- indium gallium oxide InGaO3 in P63/mmc, No. 194, Sn dopant on an In site (Sn_In), in the growth limit that most favours this defect: ML-r2SCAN with HSE06 band edges (remark: further charges may be stable) formation energy with the Fermi level at midgap -1.4 eV
- ErGa2/CdTe (001): ML-r2SCAN with HSE06 band edges (remark: this method failed a lab check; 4f levels left out) ΦBn 0.3 eV